A fitted model's guesses for possibly hypothetical materials (not simulated directly).

cubic KCl(110) deposited on tetragonal TeO2(100), fit 2 by ML-r²SCAN+rVV10 (remark: this method failed a lab check) => work of separation 0.36 J/m²
δ-NbN(100) deposited on bcc W(110) by ML-r²SCAN+rVV10 (remark: this method failed a lab check) => work of separation 3.63 J/m²
P63/mmc TaS2(0001) on P63/mcm Hf5Ge3(0001) by ML-r²SCAN+rVV10 (remark: this method failed a lab check) => work of separation 3.10 J/m²
hexagonal AuSn(0001) deposited on cubic DyH2(111) by ML-r²SCAN+rVV10 (remark: this method failed a lab check) => work of separation 1.86 J/m²
Fm-3m Ag(100) on C2/c SnNb2O6(001) by ML-r²SCAN+rVV10 (remark: this method failed a lab check) => work of separation 0.76 J/m²
InSe(0001) (P6_3/mmc) deposited on tetragonal HgCdTe2(112) [zincblende (110)] by ML-r²SCAN+rVV10 (remark: this method failed a lab check) => work of separation 0.18 J/m²
Pm-3n V3Si(100) on Amm2 BaTiO3(010) by ML-r²SCAN+rVV10 (remark: this method failed a lab check) => work of separation 2.09 J/m²
α-Li3N(10-10) deposited on chalcopyrite CuBS2(101) by ML-r²SCAN+rVV10 (remark: this method failed a lab check) => work of separation 1.43 J/m²